Estimated by a model fitted to DFT

Formula, Functional, Remark, Result
palladium diantimonide (100) on cobalt disilicide (111), ML-r²SCAN+rVV10, -, ideal work of separation (W_sep) 1.49 J m-2
strontium fluoride (110) on ScAlN2(010) [wurtzite (10-10)], ML-r²SCAN+rVV10, -, ideal work of separation (W_sep) 1.18 J m-2
titanium disilicide (111) (Fddd) on Ir3Si4(100), ML-r²SCAN+rVV10, -, ideal work of separation (W_sep) 3.13 J m-2
Ta3S2(010) on copper(111), ML-r²SCAN+rVV10, -, ideal work of separation (W_sep) 1.04 J m-2
zirconium ditelluride (0001) on Ba2HfS4(001), ML-r²SCAN+rVV10, this method failed a lab check: work of separation, ideal work of separation (W_sep) 0.36 J m-2
P213 PtAl(111) on I41md TaAs(001), ML-r²SCAN+rVV10, -, ideal work of separation (W_sep) 4.43 J m-2
R-3m PtTe(0001) on Cmcm HfTe5(010), ML-r²SCAN+rVV10, -, ideal work of separation (W_sep) 0.31 J m-2
nickel monoboride (110) on iridium trifluoride (10-14), ML-r²SCAN+rVV10, this method failed a lab check: work of separation, ideal work of separation (W_sep) 2.7 J m-2
lithium(110) deposited on monoclinic tungsten trioxide-structured tungsten trioxide (−101), ML-r²SCAN+rVV10, this method failed a lab check: a work of adhesion's change between two substrates, separation work 2.07 J m-2
Mo(110) on Li3PO4(010) (lithiophosphate structure), ML-r²SCAN+rVV10, this method failed a lab check: a work of adhesion's change between two substrates, separation work 0.73 J m-2
niobium tetratelluride (100) on strontium yttrium oxide (001), ML-r²SCAN+rVV10, this method failed a lab check: work of separation, ideal work of separation (W_sep) 0.62 J m-2
Al3Sc(111) deposited on β-NaFeO2-structured lithium gallate (100), ML-r²SCAN+rVV10, this method failed a lab check: a work of adhesion's change between two substrates, separation work 2.36 J m-2
Pt(111) on TaSi2(0001) (C40 structure), ML-r²SCAN+rVV10, "this method has passed no lab check, and failed one on pairs that react", separation work 4.52 J m-2
molybdenum phosphide (10-10) on sodium(100), ML-r²SCAN+rVV10, -, ideal work of separation (W_sep) 1.72 J m-2
CuAl(10-1) on Ru5Si3(100), ML-r²SCAN+rVV10, -, ideal work of separation (W_sep) 4.54 J m-2
I-42d MgGeP2(001) on R-3m NaLuS2(10-14), ML-r²SCAN+rVV10, -, ideal work of separation (W_sep) 0.71 J m-2